* Ba2CuGeGa2 (space group Fmmm): ML-PBEsol bulk elastic modulus 45.7 GPa
* cubic SrF2(111) with a monoclinic InNbO4(010) overlayer: ML-r2SCAN+rVV10 with HSE06 band edges hole barrier from the film into the substrate 2.26 eV
* MoGaCuO5 (space group #2): ML-r2SCANh ΔEf -1.74 eV/atom
* trigonal Te(10-10) on top of orthorhombic SrV2O6(001): ML-r2SCAN+rVV10 (remark: this method failed a lab check) work per unit area to separate the interface into two free surfaces 0.26 J m-2
* BeSi3/HfO2, with 2 interfacial O atoms per nm²: ML-r2SCAN (remark: a learned potential made the glass) unrelaxed interfacial separation energy per unit area 3.13 J m-2
* Rh5ScY4 (space group #5), (Sc_Y + Y_Sc) defect complex, charge: 0: ML-r2SCAN antisite pair formation energy (nearby sites) -0.07 eV
* Y0.9Zn0.1O1.45/GaN insulator-semiconductor interface: ML-r2SCAN with hybrid band edges (remark: a learned potential made the glass; this method failed a lab check) conduction band offset (CBO, the insulator minus the semiconductor) 1.19 eV
* Zr2Sr3O7 (space group #4), F_O: ML-r2SCAN with HSE06 band edges (remark: further charges may be stable) E(0/-) - E_VBM 5.25 eV
* WNa2O4 (space group #70), (3 1 1) surface plane: ML-r2SCAN ionization potential 7.01 eV
* CuPd4 (space group #71): ML-r2SCAN bulk elastic modulus 179 GPa
* Y9Zr3Ta2Ir10 (space group P2/m): ML-r2SCAN plasma energy 2.70 eV
* VCaLiO4 (space group #63): ML-r2SCANh (remark: without LO-TO splitting) highest Γ-point phonon frequency 929 cm⁻¹
* AlAs1−xSbx (x = 0.3125)/AlAs1−xSbx (x = 0.75) interface grown on InP(001): ML-HSE06 + SOC (remark: this method failed a lab check) electron barrier from the first layer into the second layer 0.14 eV
* GaIn2Al3Si3Te3 (space group #156), at 300 K: ML-r2SCAN+rVV10 lattice thermal conductivity without isotope scattering 13.6 W/(m K)
* face-centered tetragonal In, dilute Si dopant: ML-r2SCAN ΔH_sol (elemental solute reference) 1.24 eV
* PdSn deposited on Ga2AsSb(001): ML-r2SCAN interfacial energy γ 0.67 J m-2